Values estimated by a neural network for known or invented materials (not first-principles results)

Calculations on monoclinic silver tin bromide (Ag3SnBr7) (No. 8) with ML-r²SCAN shifted to the HSE06 gap yield a n∞ of 2.17. With ML-r²SCAN+U shifted to the HSE06 gap, we obtain for triclinic ordered Cs0.5Rb0.5LiAcF6 (No. 2) a n∞ of 1.533. With ML-r²SCAN shifted to the HSE06 gap, we obtain for tetragonal Ba8La5B15Cl4O36 (No. 128) a n∞ of 1.74. Calculations on monoclinic Cs4Ca4Sb2PN (No. 5) with ML-r²SCAN+rVV10 shifted to the HSE06 gap yield a n∞ of 2.51. With ML-r²SCAN+rVV10 shifted to the HSE06 gap, we obtain for monoclinic AuAsS3 (No. 14) a n∞ of 2.82. Calculations on NiZr2O5 (Pnma) with ML-r²SCAN+U shifted to the HSE06 gap yield a n∞ of 2.13. With ML-r²SCAN+rVV10 shifted to the HSE06 gap, we obtain for orthorhombic Ba2Te6Mo2PBr (No. 31) a n∞ of 3.21. Calculations on Ba3Fe2Mo2O12 (P1) with ML-r²SCAN+U shifted to the HSE06 gap yield a n∞ of 2.23. With ML-r²SCAN shifted to the HSE06 gap, we obtain for tetragonal calcium thallium iron fluoride (CaTlFe2F8) (No. 119) a n∞ of 1.69. Calculations on tetragonal Na2La2Ti2GeO10 (No. 139) with ML-r²SCAN shifted to the HSE06 gap yield a n∞ of 2.00. With ML-r²SCAN+rVV10 shifted to the HSE06 gap, we obtain for tetragonal silver copper aluminum telluride (AgCuAl2Te4) (No. 121) a n∞ of 2.81. With ML-r²SCAN shifted to the HSE06 gap, we obtain for tetragonal Ce2O2Se (No. 139) a n∞ of 2.28. With ML-r²SCAN+rVV10 shifted to the HSE06 gap, we obtain for monoclinic ordered Mg0.5Cd0.5BeS2 (No. 7) a n∞ of 2.19. Calculations on trigonal yttrium vanadium indium bromide (YVInBr6) (No. 163) with ML-r²SCAN+U+rVV10 shifted to the HSE06 gap yield a n∞ of 1.95. Calculations on rhombohedral rubidium calcium fluoride (Rb6CaF8) (No. 148) with ML-r²SCAN+rVV10 shifted to the HSE06 gap yield a n∞ of 1.430. With ML-r²SCAN+rVV10 shifted to the HSE06 gap, we obtain for monoclinic ordered AgScSe0.5S1.5 (No. 5) a n∞ of 2.71. With ML-r²SCAN shifted to the HSE06 gap, we obtain for monoclinic iridium arsenide (IrAs2) (No. 14) a n∞ of 4.05. Calculations on orthorhombic MgGe3Pb2Se5S4 (No. 62) with ML-r²SCAN+rVV10 shifted to the HSE06 gap yield a n∞ of 2.74. With ML-r²SCAN shifted to the HSE06 gap, we obtain for tetragonal cesium mercury fluoride (Cs3Hg2F7) (No. 139) a n∞ of 1.62. With ML-r²SCAN shifted to the HSE06 gap, we obtain for tetragonal potassium tantalum oxide (K3TaO4) (No. 139) a n∞ of 1.68. Calculations on orthorhombic TeF4 (No. 19) with ML-r²SCAN shifted to the HSE06 gap yield a n∞ of 1.66. With ML-r²SCAN shifted to the HSE06 gap, we obtain for AlF3 (Cmcm) a n∞ of 1.370. Calculations on monoclinic sodium lead neptunium sulfide (Na3Pb2NpS6) (No. 12) with ML-r²SCAN+rVV10 shifted to the HSE06 gap yield a n∞ of 2.71. With ML-r²SCAN shifted to the HSE06 gap, we obtain for orthorhombic strontium scandium gallium sulfide (Sr2ScGaS5) (No. 36) a n∞ of 2.31.